Task: estimate the ML-r2SCAN result for LaYSc2S4 (space group P2/m, no. 10).
Answer: shear modulus 51 GPa

Task: estimate the ML-r2SCAN result for Ca3Zr7Ir4 (space group C2/m).
Answer: formation energy -0.54 eV per atom

Q: What does ML-r2SCAN give for a-Al–Zr–Li–O (30.8 at.% Al, 6.7 at.% Zr, 2 at.% Li and 60.6 at.% O) (remark: a learned potential made the glass)?
A: The static dielectric constant is 10.9.

Q: What does ML-r²SCAN+rVV10 with HSE06 band edges give for Pm-3m YAg(100) on Pnma Zr3N4(101) (remark: this method failed a lab check)?
A: The electron barrier is 0.11 eV.

Task: estimate the ML-r2SCAN result for BaCaPd4In2 (space group P-6m2).
Answer: bulk modulus 56 GPa

Q: What does ML-r²SCAN+rVV10 give for a-SiTeS (atomic ratio Si:Te:S = 37:15:48) (remark: a learned potential made the glass)?
A: The density is 2.49 g/cm³.

Task: estimate the ML-r²SCAN+rVV10 result for KTl8YTe6 (space group I4/m).
Answer: mean electron effective mass 0.30 electron masses

Q: What does ML-r²SCAN+rVV10 give for In4SiS4 (space group Pa-3)?
A: The mean lattice thermal conductivity with one isotope of each element at 300 K by the Boltzmann equation in r2SCAN is 4.2 W/(m K).

Task: estimate the ML-RPBE result for the (11-20) surface of Li3LuSb2 (space group P-3m1, no. 164).
Answer: adsorption energy of Cl by RPBE -1.88 eV

Q: What does ML-r²SCAN+rVV10 give for SrMg2As2 (0001) (P-3m1) on AlGaN2 (010) (Pmc21) [wurtzite (10-10)] (remark: this method failed a lab check)?
A: The work of separation is 1.50 J/m².

Task: estimate the ML-r2SCAN result for ordered Sr0.95Ba0.05 (space group P4/mmm, no. 123).
Answer: formation energy 0.02 eV per atom

Task: estimate the ML-PBE0 result for ordered Ba2Hf0.875Zr0.125O4 (space group P4/mmm, no. 123).
Answer: predicted band gap 5.34 eV